Properties predicted by machine learning for materials that may not exist (not first-principles results):

## amorphous Ge24As10Te40S26
an ML model of a learned potential results
dens.: 4.41 g cm⁻³

## S-Ga-Ge glass (27 at.% Ga and 20 at.% Ge, balance S)
an ML model of a learned potential results
dens.: 3.47 g cm⁻³

## silicon yttrium aluminum oxide glass (Y/(Si+Y+Al) = 0.29, Al/(Si+Y+Al) = 0.1)
an ML model of a learned potential results
dens.: 3.15 g cm⁻³

## S-As-Ge-Si glass (42 at.% As, 7 at.% Ge and 5 at.% Si, balance S)
an ML model of a learned potential results
dens.: 3.11 g cm⁻³

## MgTaON glass (33.2 at.% Mg, 12.3 at.% Ta, 35.4 at.% O and 19.1 at.% N)
an ML model of a learned potential results
dens.: 5.02 g cm⁻³

## amorphous As17Te7S76
an ML model of a learned potential results
dens.: 2.74 g cm⁻³

## silicon aluminum magnesium tantalum oxide glass (Al/(Si+Al+Mg+Ta) = 0.34, Mg/(Si+Al+Mg+Ta) = 0.12, Ta/(Si+Al+Mg+Ta) = 0.08)
an ML model of a learned potential results
dens.: 2.97 g cm⁻³

## amorphous As88Sc8La4 oxynitride with 22% N
an ML model of a learned potential results
dens.: 4.11 g cm⁻³

## PSe₃ glass
an ML model of a learned potential results
dens.: 3.89 g cm⁻³

## SiAlON glass (26.5 at.% Si, 9.8 at.% Al, 56.1 at.% O and 7.7 at.% N)
an ML model of a learned potential results
dens.: 2.44 g cm⁻³

## SiAlYON glass (30.6 at.% Si, 4.6 at.% Al, 3.1 at.% Y, 40.2 at.% O and 21.6 at.% N)
an ML model of a learned potential results
dens.: 2.87 g cm⁻³

## silicon titanium aluminum oxide glass (Ti/(Si+Ti+Al) = 0.47, Al/(Si+Ti+Al) = 0.06)
an ML model of a learned potential results
dens.: 2.94 g cm⁻³

## GaAlON glass (22.7 at.% Ga, 18.6 at.% Al, 52.3 at.% O and 6.5 at.% N)
an ML model of a learned potential results
dens.: 3.75 g cm⁻³

## Ge-S-As glass (37 at.% S and 26 at.% As, balance Ge)
an ML model of a learned potential results
dens.: 3.84 g cm⁻³

## amorphous S76La15Ta9 oxide
an ML model of a learned potential results
dens.: 3.63 g cm⁻³

## Ge-Te-Se-Si-Sb glass (27 at.% Te, 20 at.% Se, 14 at.% Si and 10 at.% Sb, balance Ge)
an ML model of a learned potential results
dens.: 4.68 g cm⁻³